Estimates for ideal, clean interfaces

Pmmn Ag3Sn(100) on Pm-3m FeRh(100) / ML-predicted r2SCAN+rVV10 / ideal work of separation: 2.73 J m⁻²
tetragonal La2Pd2O5(100) covered by CsCl-type HoRh(110) / ML-predicted r2SCAN+rVV10 (remark: this method failed a lab check: work of separation) / ideal work of separation: 2.33 J m⁻²